# Values estimated by a neural network for possibly hypothetical materials (not calculations)

When tetragonal BaIr₄Zn₈ in I4/mmm, #139 is calculated with ML-DFT (r2SCAN), the cohesive energy Ec is 3.5 eV per atom.

We ran ML-DFT (r2SCAN) on monoclinic CsY₃Ag₂Te₆ in P2₁, #4 and found that its cohesive energy Ec is 4.0 eV per atom.

When H3MnSc2S6 in C2/m is calculated with ML-DFT (r2SCAN), the cohesive energy Ec is 4.1 eV per atom.

When BaMn3O4 in Cmc21 is calculated with ML-DFT (r2SCAN), the cohesive energy Ec is 5.1 eV per atom.

We ran ML-DFT (r2SCAN) on orthorhombic NbAlO₄ in Pna2₁, #33 and found that its cohesive energy Ec is 6.6 eV per atom.

When cubic K₂Fe₃CuS₈ in Fd-3m, #227 is calculated with ML-DFT (r2SCAN), the cohesive energy Ec is 3.7 eV per atom.

When Th2OsNi3 in Imm2 is calculated with ML-DFT (r2SCAN), the cohesive energy Ec is 6.0 eV per atom.

We ran ML-DFT (r2SCAN) on trigonal ZrRuAl₂Zn₂ in P-3m1, #164 and found that its cohesive energy Ec is 4.1 eV per atom.

We ran ML-DFT (r2SCAN) on hexagonal MgHf₃ in P-6m2, #187 and found that its cohesive energy Ec is 5.2 eV per atom.

When tetragonal Al₆ZnGa₂Au₉ in I4/mcm, #140 is calculated with ML-DFT (r2SCAN), the cohesive energy Ec is 3.6 eV per atom.

When FeCoAl3 in R3m is calculated with ML-DFT (r2SCAN), the cohesive energy Ec is 4.3 eV per atom.

We ran ML-r2SCAN+rVV10 on triclinic C₁₆H₂₄Cl₄N₂Mg in P1, #1 and found that its cohesive energy Ec is 4.5 eV per atom.